These calculated values have been blurred a little, so none is exact

Q: What does approximate HSE give for a Sr dopant on a Hf site complexed with a Ti dopant on a Hf site (SrHf–TiHf) in orthorhombic HfO2 (hafnia) (No. 29) (remark: the host may rearrange around Sr_Hf–Ti_Hf(0))?
A: The binding energy of the complex for neutral defects (positive means attraction) is 0.8 eV.